Properties predicted by machine learning for known or invented materials (not calculations)

Q: What does ML-DFT-r2SCAN give for NPd2Au8 in #12?
A: The interband part of Im ε(ω) at a photon energy of 1 eV is 34.